Estimates for ideal, clean interfaces

Nb₅Se₄(100) (I4/m)/GeAsSe(001) (Pnna) junction by ML-r2SCAN+rVV10 (remark: this method failed a lab check: work of separation) -> work of separation 0.15 J/m²
TiB₂(0001) (P6/mmm)/MgB₉N(0001) (R3̄m) junction by ML-r2SCAN+rVV10 (remark: this method failed a lab check: work of separation) -> work of separation 4.37 J/m²
film of CoAl(110) on RuB₂(110) by ML-r2SCAN+rVV10 (remark: this method has passed no lab check, and failed one on pairs that react) -> work of separation 4.17 J/m²
MgAg(100) (Pm3̄m)/SiC(110) (F4̄3m) junction by ML-r2SCAN+rVV10 (remark: this method failed a lab check: work of separation) -> work of separation 2.14 J/m²
Pm-3m VTc(111) on Fd-3m Si(110) by ML-r2SCAN+rVV10 (remark: this method failed a lab check: work of separation) -> work of separation 4.66 J/m²
V₂C(010) (Pbcn)/Ni₂In₃(011̄1) (P3̄m1) junction by ML-r2SCAN+rVV10 -> work of separation 2.87 J/m²
Mo₂GaC(0001) (P6₃/mmc)/W₂C(010) (Pbcn) junction by ML-r2SCAN+rVV10 -> work of separation 5.55 J/m²
Pm-3m TbZn(100) on Pm-3m CsAu(110) by ML-r2SCAN+rVV10 (remark: this method failed a lab check: work of separation) -> work of separation 1.3 J/m²